Machine-learning estimates, not calculations

hexagonal SrCuAs(0001) covered by orthorhombic MoP2(021)
functional: ML-predicted r2SCAN+rVV10
remark: this method failed a lab check: work of separation
ideal work of separation (W_sep): 1.22 J/m²

tetragonal GeO2(100) covered by trigonal Cs2PtC2(10-10)
functional: ML-predicted r2SCAN+rVV10
ideal work of separation (W_sep): 0.53 J/m²

orthorhombic Te2SO7(110) covered by cubic LaRh2(111)
functional: ML-predicted r2SCAN+rVV10
remark: this method failed a lab check: work of separation
ideal work of separation (W_sep): 1.9 J/m²

P-62m Pd2Si(0001) on P63/mmc CuS(0001)
functional: ML-predicted r2SCAN+rVV10
ideal work of separation (W_sep): 1.82 J/m²

orthorhombic TiGe2(010) covered by trigonal PtSe2(0001)
functional: ML-predicted r2SCAN+rVV10
ideal work of separation (W_sep): 0.64 J/m²

Fd-3m Si(100) on P4/nmm CaHCl(001)
functional: ML-predicted r2SCAN+rVV10
ideal work of separation (W_sep): 0.38 J/m²

Ir(001)–TaB(101) interface
functional: ML-predicted r2SCAN+rVV10
remark: this method has passed no lab check, and failed one on pairs that react
separation work: 5.18 J/m²

Fm-3m Cu(111) on P63/mmc Zn(10-10)
functional: ML-predicted r2SCAN+rVV10
ideal work of separation (W_sep): 2.58 J/m²

orthorhombic BaPdS2(110) covered by tetragonal NbAs(101)
functional: ML-predicted r2SCAN+rVV10
remark: this method failed a lab check: work of separation
ideal work of separation (W_sep): 0.76 J/m²

Zn(0001) on VB(101) (CrB structure)
functional: ML-predicted r2SCAN+rVV10
remark: this method has passed no lab check, and failed one on pairs that react
separation work: 2.81 J/m²

rhombohedral Fe2O3(0001) covered by tetragonal CuAl2(110)
functional: ML-predicted r2SCAN+rVV10
remark: this method failed a lab check: work of separation
ideal work of separation (W_sep): 3.01 J/m²

Ce(001) on SiO2(110) (rutile structure)
functional: ML-predicted r2SCAN+rVV10
remark: this method failed a lab check: a work of adhesion's change between two substrates
separation work: 1.89 J/m²

Al3Sc(111)–NaF(001) interface
functional: ML-predicted r2SCAN+rVV10
remark: this method failed a lab check: a work of adhesion's change between two substrates
separation work: 0.39 J/m²

hexagonal Y5Ge3(0001) covered by B2 YAg(111)
functional: ML-predicted r2SCAN+rVV10
ideal work of separation (W_sep): 2.42 J/m²

AgMg(110)–Si2N2O(010) interface
functional: ML-predicted r2SCAN+rVV10
remark: this method failed its lab check
separation work: 1.65 J/m²

cubic Ge(111) covered by rhombohedral B6As(0001)
functional: ML-predicted r2SCAN+rVV10
ideal work of separation (W_sep): 2.49 J/m²

monoclinic HfO2(11-1) covered by orthorhombic Pb3O4(100)
functional: ML-predicted r2SCAN+rVV10
ideal work of separation (W_sep): 1.14 J/m²

Pnma NiSi(001) on I41/amd ThSiO4(110)
functional: ML-predicted r2SCAN+rVV10
remark: this method failed a lab check: work of separation
ideal work of separation (W_sep): 1.91 J/m²

fcc Al(111) covered by tetragonal ZrAl3(001)
functional: ML-predicted r2SCAN+rVV10
ideal work of separation (W_sep): 2.22 J/m²

tetragonal Ti4O5(101) covered by hexagonal Hf5Ge3(0001)
functional: ML-predicted r2SCAN+rVV10
ideal work of separation (W_sep): 3.38 J/m²

tetragonal BaTiO3(110) covered by tetragonal ZnGeP2(101)
functional: ML-predicted r2SCAN+rVV10
ideal work of separation (W_sep): 0.83 J/m²

rock-salt LiH(100) covered by orthorhombic BaZnOS(010)
functional: ML-predicted r2SCAN+rVV10
ideal work of separation (W_sep): 0.28 J/m²

Cu(111) on Zr-ended CaZrO3(010) (orthorhombic perovskite structure)
functional: ML-predicted r2SCAN+rVV10
remark: this method failed a lab check: a work of adhesion's change between two substrates
separation work: 1.28 J/m²

Pnma TiB(001) on Pnnm RuSb2(110)
functional: ML-predicted r2SCAN+rVV10
remark: this method failed a lab check: work of separation
ideal work of separation (W_sep): 2.35 J/m²

I4/mmm MoSi2(101) on Pnma BaH2(100)
functional: ML-predicted r2SCAN+rVV10
remark: this method failed a lab check: work of separation
ideal work of separation (W_sep): 1.48 J/m²

kagome CoSn(10-10) covered by B2 TbMg(100)
functional: ML-predicted r2SCAN+rVV10
ideal work of separation (W_sep): 3.15 J/m²

C2/m CuAl(10-1) on Fm-3m NaCl(100)
functional: ML-predicted r2SCAN+rVV10
remark: this method failed a lab check: work of separation
ideal work of separation (W_sep): 0.48 J/m²

P-6m2 MoC(10-10) on Im-3m Na(110)
functional: ML-predicted r2SCAN+rVV10
ideal work of separation (W_sep): 1.76 J/m²

I41/amd WB(001) on F-43m CdTe(100)
functional: ML-predicted r2SCAN+rVV10
remark: this method failed a lab check: work of separation
ideal work of separation (W_sep): 1.25 J/m²

tetragonal Ta3B2(110) covered by fcc Pt(111)
functional: ML-predicted r2SCAN+rVV10
ideal work of separation (W_sep): 6.23 J/m²

P6422 TaSi2(10-10) on P-3m1 TiTe2(0001)
functional: ML-predicted r2SCAN+rVV10
ideal work of separation (W_sep): 1.31 J/m²

hexagonal CdS(10-10) covered by C40 NbGe2(10-11)
functional: ML-predicted r2SCAN+rVV10
remark: this method failed a lab check: work of separation
ideal work of separation (W_sep): 0.91 J/m²